ML estimates for known or invented materials

Calculations on KNa2Y4TlBr16 [Cmm2, orthorhombic] with ML-r²SCAN+U+rVV10 shifted to the HSE06 gap yield an onset of direct absorption at 1 per μm of 4.9 eV. Calculations on TeO3 [P6_3cm, hexagonal] with ML-r²SCAN shifted to the HSE06 gap yield an onset of direct absorption at 1 per μm of 3.1 eV.